About these data: all values are estimated by a machine-learned model of the named method and are neither calculated nor measured. Some random noise has been added.

The short answer is that the surrogate r2SCAN interfacial segregation energy for one W atom in an interstitial position at the boundary between Si(110) and a film of V3Ge (remark: an idealized interface) is -3.33 eV.
Within the surrogate r2SCAN approximation, the segregation energy per dopant atom for a single Zn interstitial at the interface of C49-TiSi2 on SiGe(100) (remark: an idealized interface) takes the value about -2.2 eV.
We report the surrogate r2SCAN bulk-to-interface transfer energy (dopant energy at the best interface site minus that in the semiconductor) for one Te atom in place of a host Si atom at the buried interface of SiO2-covered SiGe3(001) (remark: an idealized interface; a learned potential made the glass) as -1.12 eV.
Turning to an extra Mn atom between lattice sites located at the Ge(100)/Zr0.2Ti0.8O2 boundary (remark: an idealized interface; a learned potential made the glass), the surrogate r2SCAN dopant segregation energy (positive if the dopant prefers the semiconductor interior to every interface site) amounts to -1.3 eV.
For one S atom in place of a host Ge atom where TaNi2Ga meets Ge(100) (remark: an idealized interface), we find the surrogate r2SCAN segregation energy per atom (most stable interface position minus a position inside the semiconductor) to be -2.1 eV.
Estimated segregation energy (final minus initial energy as the dopant leaves the semiconductor interior for the best interface site) for one S atom in an interstitial position at the Dy0.9Si0.1O1.55/SiGe(100) interface (remark: an idealized interface; a learned potential made the glass) (surrogate r2SCAN): -2.2 eV.
In the case of Nb at an interstitial site at the boundary between Si(110) and a film of Ni2Ga3 (remark: an idealized interface), the dopant segregation energy from surrogate r2SCAN is -2.1 eV.
